Q: What does ML-r²SCAN give for rhombohedral CuLiO6Ta2 (R3)?
A: The polaron-renormalized hole effective mass is 13.2 mₑ.

Task: estimate the ML-r²SCAN result for tetragonal CsNi2SbTi2 (I-42d).
Answer: polaron-renormalized hole effective mass 1.84 mₑ

Task: estimate the ML-r²SCAN result for Sc2Se2S (Cmcm).
Answer: polaron-renormalized hole effective mass 0.44 mₑ

Q: What does ML-r²SCAN+rVV10 and r²SCAN give for triclinic Bi3CaF11O2 (P-1)?
A: The polaron-renormalized hole effective mass is 18.0 mₑ.